an ML model of a dielectric-dependent hybrid + SOC gives the β-Al0.25In0.25Ga1.5O3–β-Al1.5In0.25Ga0.25O3 heterointerface, strained to β-AlGaO3 (−201) (remark: this method failed a lab check) a CBM of β-Al1.5In0.25Ga0.25O3 relative to β-Al0.25In0.25Ga1.5O3 of 0.9 eV. ML-DFT-r2SCAN gives NaHf4N5 (R-3m) a plasma frequency of 4.1 eV. ML-r2SCAN+rVV10 with HSE06 band edges gives Au on Zn's site in Cu2ZnGeTe4 (I-4) (remark: further charges may be stable) a (0/-) acceptor level above the valence band of 0.0 eV. ML-DFT-r2SCAN gives ordered NiW0.75Mo0.25O4 (#1) an electron effective mass of 11 m0.